hexagonal Zr3IrPt2Sb3 (space group P-62m, no. 189) by ML-r²SCAN => predicted band gap 0.0 eV
monoclinic PuHfMg2Cl12 (space group P21/c, no. 14) by ML-r2SCAN+rVV10 => predicted band gap 1.1 eV
triclinic C12H22O6Zn (space group P-1, no. 2) by ML-r2SCAN+rVV10 => predicted band gap 4.5 eV
HeLu2Zr2O7 (space group Fd-3m) by ML-r²SCAN => predicted band gap 3.9 eV
HgO (space group Pm-3m) by ML-r²SCAN => predicted band gap 0.0 eV
hexagonal K3CoO3 (space group P63/m, no. 176) by ML-r²SCAN => predicted band gap 1.6 eV
trigonal VMnAs2 (space group P3, no. 143) by ML-optB88-vdW => predicted band gap 0.0 eV
trigonal CaNi18Pt33Ag8 (space group P-3m1, no. 164) by ML-r²SCAN => predicted band gap 0.0 eV